Machine-learning estimates for possibly hypothetical materials (not simulated directly)

ML-r2SCAN shifted to the HSE06 gap gives Sn3Rh2S3 (R-3, #148) a refractive index extrapolated to infinite wavelength of 3.67. ML-r²SCAN predicts that Ca2Ni2Cu (Immm, #71) has a fraction of daylight transmitted by a 10-nm-thick film of 30.0 %. ML-r2SCAN shifted to the HSE06 gap predicts that YAuOSe (Cm, #8) has a n at 589 nm of 2.96. ML-r2SCAN+rVV10 gives a film of Pd(111) on NiGe(111) (remark: this method failed a lab check) an equilibrium wetting angle θ_eq of 35 degrees. ML-r²SCAN gives LaTa4Si3Ni3Pt2 (Pmmn, #59) a sound velocity v_T (shear mode) of 2.65 km s⁻¹. ML-r²SCAN predicts that Nd2IrCu (P21/m, #11) has an unscreened Drude ħω_p of 3.88 eV. ML-r2SCAN shifted to the HSE06 gap gives Y2BPO7 (P63/mmc, #194) an optical absorption coefficient for vertical transitions at a wavelength of 589 nm of 0.0 per μm. ML-r²SCAN predicts that LiAgMgZn3Al2O8 (P2) has a Fröhlich α (holes) of 5.3. ML-r²SCAN predicts that BiMg2O2(SbO4) (Pnma, #62) has a vibrational free energy F_vib at T = 50 K of 66.9 meV per atom. ML-r2SCAN+rVV10 shifted to the HSE06 gap gives Rb2KNpCl6 (P21/c) a zero-frequency electronic birefringence Δn(0) of 0.0077. ML-r2SCAN+U shifted to the HSE06 gap predicts that Co2OF3 (Cccm, #66) has an optical absorption edge at 1 μm⁻¹ (direct transitions only) of 2.37 eV. ML-r2SCAN+U gives BaMgCo2O5 (P4/mmm) an ab-plane hole mass of 1.30 m_0.